- YCeTe2F2 (space group P-1): ML-r2SCAN estimated band gap 0.6 eV
- HfSnSe3 (space group Pnma, #62): ML-r²SCAN+rVV10 (remark: without LO-TO splitting) highest zone-center phonon frequency 230 cm-1